Machine-learning estimates, not calculations

[surrogate r2SCAN+rVV10] Ti5Al2C3(0001) deposited on molybdenum phosphide (10-11): work of separation = 4.5 J/m²
[surrogate r2SCAN+rVV10] titanium monoselenide (10-10) deposited on SrZrN2(10-14) (remark: this method failed a lab check: work of separation): work of separation = 1.61 J/m²
[surrogate r2SCAN+rVV10] MgCu2(100) deposited on sodium iodide (110) (remark: this method failed a lab check: work of separation): work of separation = 0.53 J/m²
[surrogate r2SCAN+rVV10] rubidium selenide (111) deposited on zinc oxide (0001)A: work of separation = 0.66 J/m²
[surrogate r2SCAN+rVV10] palladium(111) deposited on TaNi2(001): work of separation = 4.42 J/m²
[surrogate r2SCAN+rVV10] Im-3m Na(100) on I41/amd LuVO4(110) (remark: this method failed a lab check: work of separation): work of separation = 0.76 J/m²
[surrogate r2SCAN+rVV10] copper germanide (001) deposited on PrMg(110): work of separation = 2.27 J/m²
[surrogate r2SCAN+rVV10] NbPd3(001) deposited on diplatinum silicide (100): work of separation = 4.05 J/m²
[surrogate r2SCAN+rVV10] tin(110) deposited on hafnium disilicide (010): work of separation = 2.21 J/m²
[surrogate r2SCAN+rVV10] lutetium oxide (100) deposited on cesium zirconium chloride (100): work of separation = 0.65 J/m²
[surrogate r2SCAN+rVV10] copper(100) deposited on t-HfO2(100) (remark: this method failed a lab check: work of separation): work of separation = 1.15 J/m²
[surrogate r2SCAN+rVV10] tetrapalladium sulfide (001) deposited on barium fluoride (111) (remark: this method failed a lab check: work of separation): work of separation = 0.69 J/m²